Estimated by a model fitted to DFT

- α-quartz SiO2 (space group P3221), As on Si's site next to Be on Si's site: estimated HSE06 reaction energy gain for As_Si(+1) + Be_Si(-1) → As_Si–Be_Si(0) 1.55 eV
- 4H-SiC, Cl_C-N_C complex: estimated HSE06 energy gain upon Cl_C(+1) + N_C(+1) → Cl_C–N_C(+2) -0.07 eV
- wurtzite GaN (space group P63mc), C on Ga's site next to Nb on Ga's site: ML-predicted HSE06 defect-pair binding energy for C_Ga(+1) + Nb_Ga(+2) → C_Ga–Nb_Ga(+3) -0.08 eV
- diamond-cubic Ge (space group Fd-3m), Cl on Ge's site next to In on Ge's site: ML-estimated HSE06 complex binding energy for total charge +2 1.64 eV
- wurtzite ZnO, C on Zn's site next to Cl on O's site: ML-predicted HSE06 binding energy of the complex formed via C_Zn(0) + Cl_O(+1) → C_Zn–Cl_O(+1) 1 eV
- diamond cubic Si (space group Fd-3m), first-neighbour pair formed by O occupying one Si site and an interstitial Cu atom: surrogate HSE06 binding energy (attraction positive) for O_Si(0) + Cu_i(0) → O_Si–Cu_i(0) 1.51 eV
- HfZrO4 (space group Pc), vacant Hf site paired with a vacant Hf site, an ordered alloy: surrogate HSE06 binding energy (positive if they attract) (between neutral defects) 1.47 eV
- zircon-type ZrSiO4, H atom at an interstitial site beside substitutional Ag on the Si sublattice: ML-HSE06 binding energy, neutral complex from neutral partners 5.71 eV
- β-Si3N4 (space group P63/m), nearest-neighbor pair of a carbon atom at an interstitial site and a sulfur atom occupying a nitrogen site: surrogate HSE06 stabilization energy of the pair in S_N(+1) + C_i(+2) → S_N–C_i(+3) -1.34 eV
- c-BN, Li on B's site next to Mg on B's site: estimated HSE06 binding energy (positive if they attract) (Li_B(0) + Mg_B(0) → Li_B–Mg_B(0)) 1.7 eV
- zinc-blende GaAs (space group F-43m), nearest-neighbour configuration of Y at a site normally held by Ga and a vacancy left by a missing As atom: ML-predicted HSE06 complex binding energy, Y_Ga(0) + v_As(+1) → Y_Ga–v_As(+1) 0.79 eV
- orthorhombic Si2N2O, B on Si's site next to P on O's site: ML-HSE06 binding energy for B_Si(0) + P_O(0) → B_Si–P_O(0) 2.23 eV
- quartz-type GeO2, nearest-neighbour pair of a single Mo atom replacing Ge and Nb on the Ge sublattice: ML-estimated HSE06 binding energy (positive if they attract) (Fermi level at mid-gap) -0.06 eV
- bulk 2H-WS2, complex of F substituting for S and Mo replacing a W atom: estimated HSE06 energy gain upon F_S(-1) + Mo_W(0) → F_S–Mo_W(-1) 0.12 eV
- ZnTe (space group F-43m), Al on Zn's site next to Nb on Zn's site: ML-HSE06 energy released by the reaction Al_Zn(+1) + Nb_Zn(+1) → Al_Zn–Nb_Zn(+2) -0.18 eV
- MgO (space group Fm-3m), F replacing an O atom paired with Se substituting for O: ML-HSE06 binding energy of the pair in charge state +2 -0.18 eV